| compound | symmetry | case | theory | remark | result |
|---|---|---|---|---|---|
| Cd2Ag2ZrSe5 | C2/m | - | ML-r2SCAN meta-GGA | - | ε∞ 11.4 |
| LuScO2I2 | C2/m | - | ML-r²SCAN+rVV10 | - | bulk modulus B0 35.2 GPa |
| TlUF5 | P2_1/c | - | ML-r²SCAN+U | - | effective hole mass 28.7 m_e |
| Li12Tl4Br3Cl21 | P-1 | - | ML-r2SCAN meta-GGA | - | effective hole mass 3.5 m_e |
| amorphous Al76P13Si11 oxide | - | - | ML-r²SCAN with HSE06's shift | a learned potential made the glass; this method failed a lab check | estimated Tauc gap 6.13 eV |
| Mg4NiO4(OH)2 | I4/mmm | - | ML-r²SCAN+U and HSE06 | - | static relative permittivity 10.5 |
| MgAl2C2 | P-3m1 | Si on Al's site | ML-r²SCAN with HSE06 band edges | further charges may be stable | (+1/0) defect level above the top of the valence band 2.52 eV |
| P-6m2 WC(10-11) on P-3m1 Sm2O2S(01-11) | - | - | ML-r²SCAN+rVV10 | this method failed a lab check | interfacial work of separation 1.84 J/m^2 |